Calculated results with some random noise added

- zinc-blende boron monoarsenide, beryllium–beryllium defect pair (BeB–BeB): approximate HSE binding energy ((Be(B)–Be(B))^2- from Be(B)^- + Be(B)^-, positive if bound) -0.83 eV
- 4H-carborundum, nitrogen–oxygen defect pair (N(i)–O(i)): approximate HSE (remark: N_i–O_i can rearrange into a lower defect; N_i can rearrange into a lower defect) binding energy (neutral pair from neutral constituents, positive if bound) 1.05 eV
- zinc-blende gallium monoarsenide (F-43m, #216), tellurium–vacancy defect pair (TeAs–VGa): approximate HSE (remark: v_Ga can rearrange into a lower defect) binding energy (neutral pair from neutral constituents, positive if bound) 2.51 eV
- monoclinic HfO2 (P21/c), La on Hf's site next to Nb on Hf's site: approximate HSE binding energy ((La(Hf)–Nb(Hf))^+ from La(Hf)^0 + Nb(Hf)^+, positive if bound) 0.78 eV
- α-aluminium oxide (R-3c, #167), silicon–vacancy defect pair (SiAl–VO): approximate HSE (remark: Si_Al–v_O can rearrange into a lower defect) binding energy ((Si(Al)–Va(O))^- from Si(Al)^- + Va(O)^0, positive if bound) 1.73 eV
- β-Ga2O3 (C2/m), Be on Ga's site next to Sn on Ga's site: approximate HSE binding energy (neutral pair from neutral constituents, positive if bound) 3.25 eV
- wurtzite GaN (P63mc), Ge on Ga's site next to interstitial N: approximate HSE binding energy (Fermi level at the valence band maximum, positive if bound) -1.32 eV
- hexagonal lanthanum(III) oxide, germanium–oxygen defect pair (Ge(La)–O(i)): approximate HSE binding energy ((Ge(La)–O(i))^2+ from Ge(La)^+ + O(i)^+, positive if bound) 0.32 eV
- bixbyite indium sesquioxide (Ia-3, #206), oxygen–oxygen defect pair (O(i)–O(i)): approximate HSE binding energy ((O(i)–O(i))^+ from O(i)^0 + O(i)^+, positive if bound) 0.57 eV
- alpha-quartz silicon(IV) oxide (P3221, #154), fluorine–fluorine defect pair (F(O)–F(i)): approximate HSE (remark: F_i(+1) can rearrange into a lower defect; F_i can rearrange into a lower defect) binding energy (Fermi level at the valence band maximum, positive if bound) 0.51 eV
- HfZrO4 (hafnium zirconate) (Pc, #7), carbon–yttrium defect pair (CO–YHf), an ordered alloy: approximate HSE (remark: the host may rearrange around C_O–Y_Hf(+3); the host may rearrange around C_O(+4)) binding energy ((C(O)–Y(Hf))^3+ from C(O)^4+ + Y(Hf)^-, positive if bound) 0.57 eV
- InGaZnO4 (indium gallium zinc oxide) (P2/m, #10), hafnium–magnesium defect pair (HfIn–MgZn), an ordered alloy: approximate HSE binding energy ((Hf(In)–Mg(Zn))^+ from Hf(In)^+ + Mg(Zn)^0, positive if bound) 0.56 eV
- 2H-molybdenum(IV) sulfide, selenium–tungsten defect pair (SeS–WMo): approximate HSE binding energy (Fermi level at the valence band maximum, positive if bound) 0.36 eV
- rutile SnO2 (P42/mnm), N on O's site next to Sb on Sn's site: approximate HSE (remark: N_O–Sb_Sn(+6) may not be converged; the host may rearrange around N_O–Sb_Sn(+6); N_O(+5) can rearrange into a lower defect; N_O(+5) may not be converged; the host may rearrange around N_O(+5)) binding energy ((N(O)–Sb(Sn))^6+ from N(O)^5+ + Sb(Sn)^+, positive if bound) -0.4 eV
- m-zirconium oxide, magnesium–silicon defect pair (MgZr–SiZr): approximate HSE (remark: the host may rearrange around Mg_Zr–Si_Zr(+1); a lower state of Mg_Zr–Si_Zr(+1) may be missing) binding energy ((Mg(Zr)–Si(Zr))^+ from Mg(Zr)^0 + Si(Zr)^+, positive if bound) 1.21 eV
- c-elemental silicon, arsenic–sulfur defect pair (AsSi–SSi): approximate HSE binding energy (Fermi level in the middle of the gap, positive if bound) 0.83 eV
- wurtzite aluminium nitride, beryllium–germanium defect pair (BeAl–GeAl): approximate HSE binding energy ((Be(Al)–Ge(Al))^0 from Be(Al)^- + Ge(Al)^+, positive if bound) 0.63 eV
- diamond-cubic Ge (Fd-3m), Al on Ge's site next to interstitial Li: approximate HSE binding energy (neutral pair from neutral constituents, positive if bound) 0.98 eV